{"compound": "ZnGa₁₇Cu₂₁Pt₃", "space_group": "P4̄m2", "method": "ML-r²SCAN", "interband ε2 (3 eV)": 10.8}
{"compound": "Ga₉Ag₄Au₈", "space_group": "I4/mmm", "method": "ML-r²SCAN", "interband ε2 (3 eV)": 8.9}
{"compound": "Nb₆Ru₅Ir", "space_group": "Cm", "method": "ML-r²SCAN", "interband ε2 (3 eV)": 29.6}
{"compound": "ScTiSi₄Al₂", "space_group": "I4₁/amd", "method": "ML-r²SCAN", "interband ε2 (3 eV)": 21.4}